Learned estimates of DFT results for materials that may not exist

We ran ML-r2SCAN+rVV10 with HSE06 band edges on I4/mmm MoSi2(001) on I-42m Cu2CdSnTe4(001) (remark: this method failed a lab check) and found that its n-type Schottky barrier is 0.08 eV.

We ran ML-r2SCAN+rVV10 on CsNaK6Si8O20 (space group P-1) and found that its bulk modulus B is 41.9 GPa.

We ran ML-r2SCAN on Cs2Li2As (space group I4/mmm) and found that its bulk modulus B is 9.6 GPa.

When a-Sn20.8Zn9.12Ge5.84In0.73O63.5 is calculated with ML-r2SCAN+rVV10 (remark: a learned potential made the glass), the formation energy per atom is -1.71 eV per atom.